Estimates for ideal, clean interfaces

Calculations on WP2(111) grown on TiSi2(021) [Cmcm] with surrogate r²SCAN+rVV10 yield an ideal work of separation of 2.46 J m⁻².
Calculations on PrPt2(111) grown on HfTe2(0001) with surrogate r²SCAN+rVV10 yield an ideal work of separation of 1.34 J m⁻².
With surrogate r²SCAN+rVV10, we obtain for CuZn(110) on a Sc-ended ScB2(11−21) substrate (remark: this method has passed no lab check, and failed one on pairs that react) an ideal work of separation of 2.09 J m⁻².
Calculations on TiSi2(010) [Cmcm] grown on HfPdSn(110) with surrogate r²SCAN+rVV10 (remark: this method failed a lab check: work of separation) yield an ideal work of separation of 2.8 J m⁻².
Calculations on Si(100) grown on Bi2In4S9(001) with surrogate r²SCAN+rVV10 yield an ideal work of separation of 1.74 J m⁻².
With surrogate r²SCAN+rVV10, we obtain for TiAl(101) on TiAl-ended Ti3AlN(001) (antiperovskite structure) (remark: this method has passed no lab check, and failed one on pairs that react) an ideal work of separation of 3.1 J m⁻².
With surrogate r²SCAN+rVV10, we obtain for Ta(110) grown on LiO(11-20) (remark: this method failed a lab check: work of separation) an ideal work of separation of 6.09 J m⁻².
Calculations on RuAl(110) grown on cubic ZrO2(111) with surrogate r²SCAN+rVV10 (remark: this method failed a lab check: work of separation) yield an ideal work of separation of 1.52 J m⁻².
Calculations on SrZnF4(112) grown on CaCO3(10-14) with surrogate r²SCAN+rVV10 yield an ideal work of separation of 0.8 J m⁻².
Calculations on I-42d CuInTe2(001) on F-43m AlP(100) with surrogate r²SCAN+rVV10 yield an ideal work of separation of 1.72 J m⁻².
With surrogate r²SCAN+rVV10, we obtain for AlPO4(10-10) grown on CdAs2(110) an ideal work of separation of 0.64 J m⁻².
Calculations on ZrH2(101) grown on Ba4As2O(101) with surrogate r²SCAN+rVV10 (remark: this method failed a lab check: work of separation) yield an ideal work of separation of 0.81 J m⁻².
With surrogate r²SCAN+rVV10, we obtain for RuAs2(010) grown on AlN(11-20) an ideal work of separation of 1.53 J m⁻².
With surrogate r²SCAN+rVV10, we obtain for Sb(01-15) grown on NbPd3(101) an ideal work of separation of 2.9 J m⁻².
With surrogate r²SCAN+rVV10, we obtain for P63mc BeO(11-20) on C2/m MgV2O6(001) an ideal work of separation of 1.21 J m⁻².
With surrogate r²SCAN+rVV10, we obtain for HfN(100) grown on Li(100) an ideal work of separation of 1.47 J m⁻².